# Estimates from a network trained on simulations

[ML-r²SCAN with HSE06 band edges] Sr2Sn intermetallic in Pnma, no. 62, hydrogen at an interstitial site (remark: further charges may be stable): (+/0) charge transition level above the VBM = 0.22 eV